Machine-learning estimates for known or invented materials

Calculations on intermetallic ScZrAl (space group I4mm, tetragonal) with ML-r2SCAN yield a plasma frequency of 3.5 eV.